Formula	Symmetry	Theory	Predicted band gap [eV]
C5H9LiO2	No. 8	ML-HSE06	6.71
LaOI	R-3m	ML-HSE06	3.71
Ac3Hf2GaSb16O44	P-4m2	ML-HSE06	3.18
NaSi3H2	Cc	ML-GW (G₀W₀@r²SCAN)	2.28